Rough figures, taken from calculations and perturbed at random.

This section concerns the selenium dopant replacing silicon at site 4 of atomic plane 3 (coordinated by 4 Si) at the interface between silicon and amorphous Ti0.50Si0.50, sample 14, whose segregation energy relative to the bulk in approximate HSE06 + SOC is about -1.5 eV.
Result for the Si-Sr pair (Si_{Hf}–Sr_{Hf}) in monoclinic hafnia (remark: some electrons of Si_Hf–Sr_Hf(-4) may be the host's own), approximate HSE06 level, (4−/2−) transition level below the conduction band: 0.12 eV.
For Cu_i at the In0.25Ga0.75N/GaN(0001) heterointerface (2.85 x 10^14 cm^-2), the energy to transfer the dopant from the GaN interior to the interface at the approximate HSE06 level of theory is -0.46 eV.
The approximate r2SCAN prediction for the energy to transfer the dopant from the In0.5Ga0.5P interior to the interface of Te_As or Te_P at the In0.5Ga0.5P/GaAs(001) interface (1.56 x 10^14 cm^-2) is about 0.0 eV.
Approximate r2SCAN with HSE06 band edges Φ_Bn for the TiSi–Si(100) interface, with N segregated at the interface (remark: this method failed its lab check): 0.73 eV.
